Machine-learning estimates, not calculations

Task: estimate the ML-estimated HSE06 result for a complex of substitutional lutetium on the hafnium sublattice and an yttrium atom occupying a hafnium site in polar orthorhombic HfO2 (remark: shallow levels aren't counted).
Answer: transition level above valence band (0/-2) 1.02 eV

Q: What does ML-predicted r2SCAN give for P in interstitial configuration with charge +1 in SiC (4H)?
A: The rate-limiting migration barrier is 1.61 eV.

Q: What does ML-estimated HSE06 give for Ba substituting for Zr as a nearest neighbour of an extra N atom between lattice sites in monoclinic ZrO2?
A: The binding energy of the neutral pair is 2.93 eV.